Surrogate-model predictions

When one Fe atom in place of a host Hf atom with a single Hf vacancy as its nearest neighbour in polar orthorhombic HfO2 is calculated with surrogate HSE06 (remark: shallow levels aren't counted), the (-1/-2) level measured from the valence band maximum is 1.79 eV.